# Output of a DFT surrogate (not simulated directly)

ML-r²SCAN+rVV10 with HSE06 band edges predicts that cubic NaCl(100)/rhombohedral AlF3(01-12), coincidence cell 2 has a VBO (film relative to the substrate) of 4.68 eV.
ML-r²SCAN+rVV10 with HSE06 band edges gives cubic Ar(111)/orthorhombic ScAlN2(110) [wurtzite (10-10)] a VBO (film relative to the substrate) of -6.06 eV.
ML-r²SCAN+rVV10 with HSE06 band edges predicts that rhombohedral Sr2NI(10-14)/tetragonal SnO2(100) has a VBO (film relative to the substrate) of 2.98 eV.
ML-r²SCAN+rVV10 with HSE06 band edges predicts that orthorhombic InI(111)/tetragonal Bi2OS2(001) has a VBO (film relative to the substrate) of 0.93 eV.
ML-r²SCAN+rVV10 with HSE06 band edges gives Ibam SiS2(010) on Fm-3m HfO2(110) a VBO (film relative to the substrate) of -0.80 eV.
ML-r²SCAN+rVV10 with HSE06 band edges predicts that Fm-3m SrO(100) on Fm-3m Tl2PtCl6(110), fit 3 has a VBO (film relative to the substrate) of 1.44 eV.
ML-r²SCAN+rVV10 with HSE06 band edges predicts that Fm-3m LiBr(100) on I4/mmm Ba2ZnN2(001) has a VBO (film relative to the substrate) of -2.98 eV.
ML-r²SCAN+rVV10 with HSE06 band edges gives Pa-3 RuS2(100) on Pnma Ca2Sn(001) a VBO (film relative to the substrate) of -1.69 eV.